Q: What does ML-r2SCAN+U give for V7TiB4O16 (C2/m)?
A: The estimated bandgap energy is 0.7 eV.

Task: estimate the ML-HSE06 result for the strontium erbium bismuth oxide Sr2ErBiO6 (P2_1/c).
Answer: high-frequency relative permittivity 4.0

Task: estimate the ML-r2SCAN+rVV10 result for the (111) facet of rubidium sodium arsenide RbNa2As (Fm-3m).
Answer: IP 1.9 eV

Q: What does ML-RPBE give for the (021) Am2KCs2Si4O14 surface (Cmmm)?
A: The OH adsorption energy (RPBE) is 0.8 eV.

Q: What does ML-r2SCAN+rVV10 give for the (130) Mn3Te2Cl4 surface (Pnnm)?
A: The surface energy is 0.3 J m⁻².

Q: What does ML-r2SCAN+rVV10 give for the strontium (001)/hafnium monosilicide (111) (FeB structure) interface (remark: this method failed a lab check)?
A: The reversible work per unit area to separate the interface into two free surfaces is 1.5 J m⁻².

Q: What does ML-HSE06 give for As on Si's site in Ti2Pt2SnSi (Pm) (remark: further charges may be stable)?
A: The acceptor level (0/-) above Ev is 1.4 eV.

Q: What does ML-r2SCAN+rVV10 give for the (110) facet of sodium magnesium telluride Na2MgTe2 (Ibam)?
A: The surface energy is 0.3 J m⁻².

Task: estimate the ML-r2SCAN+U result for Sr2Nb2O5 (I4/mmm).
Answer: G-modulus 78 GPa

Q: What does ML-r2SCAN+rVV10 give for the (20-21) intermetallic BaPr3Cu2Ir2 surface (P3m1)?
A: The electron work function is 2.7 eV.

Task: estimate the ML-r2SCAN result for Ru4Sn2Ga10Al20U3 (Pm).
Answer: formation enthalpy -0.3 eV per atom

Task: estimate the ML-r2SCAN+rVV10 with HSE06 band edges result for yttrium tetraboride (100)/cadmium tin arsenide (110) (remark: this method failed a lab check).
Answer: Schottky barrier Φn -0.3 eV

Q: What does ML-HSE06 give for amorphous S8As16Se62Te14 (remark: a learned potential made the glass)?
A: The estimated gap without tail states is 1.9 eV.

Task: estimate the ML-HSE06 with spin–orbit coupling result for In0.125Ga0.875P/Al0.0625Ga0.9375As on Si(001) (remark: this method failed a lab check).
Answer: valence band offset ΔEv (positive if lower in Al0.0625Ga0.9375As) -0.5 eV

Q: What does ML-r2SCAN+rVV10 give for the cesium platinum uranium telluride CsPtUTe3 (Cmcm)?
A: The formation enthalpy is -1.0 eV per atom.

Task: estimate the ML-r2SCAN+rVV10 with HSE06 band edges result for Fm-3m PrH2(111) on P-3m1 CaMg2N2(0001) (remark: this method failed a lab check; 4f levels left out).
Answer: Schottky barrier Φn 1.7 eV

Task: estimate the ML-HSE06 with spin–orbit coupling result for the junction between HgMgTe (43.75% Hg) and InAlSb (87.5% In) on a (001) In0.625Al0.375Sb substrate (remark: this method failed a lab check).
Answer: valence band offset ΔEv (positive if lower in In0.875Al0.125Sb) -0.8 eV

Task: estimate the ML model of the study of a defect (r2SCAN, against HSE06's band edges) result for Ga-site N in YGG (Ia-3d) (remark: further charges may be stable).
Answer: ΔHf of the defect at EF = E_VBM + Eg/2 in its most favorable growth limit 5.1 eV

Task: estimate the ML-r2SCAN with HSE06 band edges result for VNi2Ga on Ga2AsP(001) (remark: this method failed a lab check).
Answer: Schottky barrier Φn 1.0 eV

Task: estimate the ML-r2SCAN result for Zr4Si5S (Cmcm).
Answer: bulk elastic modulus 138 GPa

Task: estimate the ML-r2SCAN with HSE06 band edges result for V3Sn on 4H-SiC(0001) (remark: this method failed a lab check).
Answer: Schottky barrier Φn 0.9 eV

Q: What does ML-HSE06 give for the zinc palladium oxide ZnPdO3 (R-3)?
A: The high-frequency relative permittivity is 7.0.

Task: estimate the ML-r2SCAN result for amorphous Te50Ga34Ge11Sb5 (remark: a learned potential made the glass).
Answer: ε(0) 19

Task: estimate the ML-r2SCAN+rVV10 with HSE06 band edges result for 1L phosphorene supported on tantalum disulfide (remark: this method failed a lab check).
Answer: Schottky barrier Φn 1.4 eV

Q: What does ML-PBEsol+U give for copper chromium disulfide (R-3m)?
A: The static relative permittivity is 12.

Task: estimate the ML-r2SCAN+rVV10 with HSE06 band edges result for Co2Al9 (101)/InSiTe3 (0001) (remark: this method failed a lab check).
Answer: Schottky barrier Φn 0.1 eV

Q: What does ML-r2SCAN+rVV10 with HSE06 band edges give for the nickel (001)/calcium molybdate (001) (scheelite structure) interface?
A: The Schottky barrier Φn is 0.7 eV.

Task: estimate the ML-r2SCAN result for the (011) intermetallic YAu4Ga surface (P2/m).
Answer: electron work function 4.5 eV

Q: What does ML-r2SCAN give for Sr3CaMo3As2O12 (P-1)?
A: The bulk elastic modulus is 94 GPa.

Q: What does ML-r2SCAN+rVV10 with HSE06 band edges give for gold (111)/indium(I) bromide (010) (remark: this method failed a lab check)?
A: The Schottky barrier Φn is 1.0 eV.

Task: estimate the ML-r2SCAN result for a palladium silicide/aluminum arsenide (001) stack.
Answer: interface energy per unit area 1.0 J m⁻²

Task: estimate the ML-r2SCAN, quasi-harmonic to first order result for calcium monoaluminate (P2_1/c).
Answer: mean linear thermal expansion coefficient at 300 K from r2SCAN 9 ×10⁻⁶ K⁻¹